formula; space group; system; theory; surface energy γ [J/m2]
Sc3CoAsO7; Cmcm; (100) surface; ML-r²SCAN+U; 0.84
Ru₄NbTa₅; No. 12; (131) slab; ML-r²SCAN; 2.50
W5Fe2Os8Al5; P4/mmm; (100) surface; ML-r²SCAN; 2.93
Sc10RhPd10Pb9Bi; Pmm2; (212) surface; ML-r²SCAN; 1.16
MnP-type RhSb; -; (210) slab; ML-GGA-PBEsol; 1.09
In14Sn3Pd2Pt21; P-6m2; (11-20) surface; ML-r²SCAN; 1.22
IrHfSiTe₆; No. 10; (101̄) slab; ML-r²SCAN+rVV10; 0.23
CsEuBr₃ (cesium europium bromide); No. 62; (100) slab; ML-r²SCAN+rVV10; 0.28
CrMn₂Ti₈Ge₅N₇; No. 147; (0001) slab; ML-r²SCAN; 1.16
PtRe₅Si; No. 63; (113) slab; ML-r²SCAN; 2.69
Mg2Pd3Pt3; Pmmm; (213) surface; ML-LDA; 1.89
Rh₂HgO₄; No. 227; (100) slab; ML-r²SCAN; 1.34